Output of a DFT surrogate for materials that may not exist (not calculations).

When CuAgAuZn₂ (No. 63) is calculated with ML-DFT (r2SCAN), the 400–700 nm absorption cross section per volume of a sphere in water in the small-particle limit is 21.5 μm²/μm³.
We ran ML-DFT (r2SCAN) on ZrMnCo₂Au₂As₂ (No. 115) and found that its 400–700 nm absorption cross section per volume of a sphere in water in the small-particle limit is 13.0 μm²/μm³.